Machine-learning estimates, not calculations

## LiTaO3 (R3c), 0 state of interstitial Co atoms, rhombohedral
ML-estimated r2SCAN results
hopping barrier for long-range diffusion: 0.75 eV

## polar orthorhombic HfO2, Si_O–V_O complex with charge +2
estimated HSE06 results
activation energy for migration: 2.06 eV

## TiC (Fm-3m), rhenium migration by the vacancy mechanism, rock-salt, on Ti's site, paired with a vacancy of Ti
ML-predicted r2SCAN results
rate-limiting migration barrier: 5.34 eV

## Ga2O3 (C2/m), vacancy-mediated Cu diffusion, β-phase, on Ga's site, paired with a vacancy of Ga, charge -4
surrogate r2SCAN results
diffusion barrier: 1.93 eV

## SiC, Re on Si moving with a neighbouring V_Si with charge 0, 3C
surrogate r2SCAN results
hopping barrier for long-range diffusion: 4.6 eV

## ZnS, +2 state of the interstitial Ti atom, zinc-blende
ML-predicted HSE06 results
migration energy: 1.28 eV

## rock-salt MgO, vacancy-mediated Cl_O (V_O partner), q = +1
ML-predicted HSE06 results
kinetic barrier to long-range diffusion: 4.67 eV

## InP, Ru on interstitial sites carrying total charge 0, zinc-blende
surrogate r2SCAN results
migration barrier: 0.91 eV